Formula, Symmetry, System, Functional, "Estimated Eg,surf [eV]"
BaMo2O7, P21/c, (010) surface, ML-DFT-r2SCAN, 3.49